RaSnF₄ in P4/nmm, (001) slab; ML-r2SCAN meta-GGA; ionization potential 5.9 eV
lanthanum terbium oxide (LaTb$_{3}$O$_{6}$) in P2$_{1}$/m, (001) slab; ML-r²SCAN+rVV10 (remark: 4f levels left out); ionization potential 5.4 eV